Rough figures, taken from calculations and perturbed at random

{"compound": "cubic InP", "space_group": "F-43m", "system": "Be on In's site next to a vacancy of P", "method": "approximate HSE06", "binding energy of the neutral pair [eV]": 2.69}
{"compound": "sapphire (Al2O3)", "system": "first-neighbour pair formed by interstitial O and Hf at a site normally held by Al", "method": "approximate HSE06", "energy released by the reaction Hf_Al(+1) + O_i(+1) → Hf_Al–O_i(+2) [eV]": -0.01}
{"compound": "wurtzite ZnO", "space_group": "P63mc", "system": "N_O substitution beside magnesium substituting for zinc", "method": "approximate HSE06", "ε(0/-1) above the valence band maximum [eV]": 1.8}
{"compound": "β-Ga2O3", "space_group": "C2/m", "system": "Hf_Ga substitutional defect adjacent to N substituting for O", "method": "approximate HSE06", "location of ε(+2/+1) above the valence band edge [eV]": 1.13}
{"compound": "bulk 2H-MoS2", "system": "nearest-neighbour pair of one Cl atom in place of a host S atom and the O_S substitutional defect", "method": "approximate HSE06", "+1/0 level below the conduction band minimum [eV]": 0.74}
{"compound": "zinc-blende GaP", "system": "complex of substitutional Mg on the Ga site and the Cd-on-Ga substitution at nearest-neighbour separation", "method": "approximate HSE06", "energy released by the reaction Cd_Ga(-1) + Mg_Ga(-1) + h⁺ → Cd_Ga–Mg_Ga(-1) [eV]": 0.64}
{"compound": "zinc-blende BAs", "system": "single Si atom replacing B paired with As substituting for B at nearest-neighbour distance", "method": "approximate HSE06", "+3/+2 ionization level above the VBM [eV]": 0.41}
{"compound": "α-quartz SiO2", "system": "one C atom in place of a host O atom paired with the As-on-Si substitution at nearest-neighbour distance", "method": "approximate HSE06", "remark": "As_Si–C_O can rearrange into a lower defect; the host may rearrange around As_Si–C_O(+2)", "pair binding energy at total charge +2 [eV]": 1.04}